P6/mmm SrPd5(0001) on F-43m SiGe(110) was studied in ML-r²SCAN+rVV10 with HSE06 band edges (remark: this method failed a lab check), where its hole barrier equals 0.25 eV.

Within ML-DFT-r2SCAN, Zr5Ru4Cu (space group P-6m2) is found to have a unscreened plasma energy of free electrons of 3.67 eV.

Within ML-DFT-r2SCAN, PrTaTc4 (space group R3m) is found to have a reflectance (450 nm) of 62.2 %.

Y4Mg3Zn30Si6Rh4 (space group C2/m) was studied in ML-DFT-r2SCAN, where its bulk over shear modulus equals 1.88.

Cs2Rh3ErSe6 (space group Fmmm) was studied in ML-r²SCAN+rVV10, where its cohesive energy equals 4.39 eV/atom.

Mg3TaRh4 (space group I4/mmm) was studied in ML-DFT-r2SCAN, where its longitudinal sound speed equals 5.38 km/s.

Within ML-DFT-r2SCAN, YTiRuSi2 (space group I-4m2) is found to have an absorption of a small sphere in water (700 to 1350 nm) of 4.58 μm²/μm³.

CaCu2Al10 (space group Fmmm) was studied in ML-DFT-r2SCAN, where its sunlight absorbed by an opaque piece equals 20.1 %.

Within ML-DFT-r2SCAN, In2Dy2C (space group P-3m1) is found to have an elastic constant (C44) of 27.8 GPa.

A (101) slab of Sb2Te9As6S3 (space group P21/m) was studied in ML-DFT-r2SCAN, where its estimated gap at face equals 0.47 eV.

Within ML-DFT-r2SCAN, MnRuSn4 (space group I422) is found to have a states at Fermi level with spin-orbit coupling of 0.343 per eV per atom.

Within ML-DFT-r2SCAN, SnV2O6 (space group C2/m) is found to have a Poisson ratio of 0.294.